# Learned estimates of DFT results

[ML-r2SCAN meta-GGA] ScNi₂Sb₂ (P4/nmm): predicted band gap = 0.00 eV
[ML-r2SCAN+rVV10] monolayer Bi2Te3 on Pb(110): unrelaxed work of separation = 0.45 J/m²
[ML-r2SCAN meta-GGA] Ba₆HfTiO₁₀ (I4/mcm), at 300 K: isotopically pure lattice thermal conductivity = 1.40 W/(m K)
[ML-r2SCAN+rVV10 with HSE06 band edges] monolayer SnSe2 on IrO2(110) (remark: this method failed a lab check): electron barrier = 0.49 eV
[ML-r2SCAN meta-GGA] Sc₅Ga₂Fe₂Rh₄ (I4/m): plasma frequency = 2.29 eV
[ML-r2SCAN meta-GGA] barium aluminum oxide (BaAl₂O₄) (R3̄m), at 300 K: isotopically pure lattice thermal conductivity = 3.8 W/(m K)
[ML-r2SCAN meta-GGA] Sr₃Y₂P₄ (Pnma): hole mass = 0.66 m_e
[ML-r2SCAN meta-GGA] HfZrScTi₂ (Amm2): shear modulus = 47.0 GPa